Y3GdO6 [R-3] by ML-HSE => predicted VBM–CBM gap 5.79 eV
Nd4O5S [P-3m1, No. 164] by ML-HSE (remark: 4f levels left out) => predicted VBM–CBM gap 4.03 eV
RaSi2S5 [I-42d] by ML-HSE => predicted VBM–CBM gap 4.10 eV
In2Ge2Bi3S6 [P-3m1, No. 164] by ML-HSE => predicted VBM–CBM gap 0.00 eV
La2TiPd3Sn4 [P-4m2, No. 115] by ML-HSE => predicted VBM–CBM gap 0.00 eV
Al32Ge16Te15Se [P-4, No. 81] by ML-HSEsol => predicted VBM–CBM gap 1.53 eV
ZrO(C2O4) [Pnma] by ML-HSE => predicted VBM–CBM gap 4.25 eV
sodium trichloromercurate [Pnma, No. 62] by ML-HSE => predicted VBM–CBM gap 3.90 eV
CdBe2Se3 [Imm2, No. 44] by ML-HSE => predicted VBM–CBM gap 3.17 eV
RbSr2HgNF3 [P-3m1, No. 164] by ML-HSE => predicted VBM–CBM gap 1.48 eV
germanium(II) sulfide [P63mc, No. 186] by ML-G0W0 with spin-orbit coupling => predicted VBM–CBM gap 1.52 eV
Hg5Te4O [R3m] by ML-HSEsol => predicted VBM–CBM gap 0.00 eV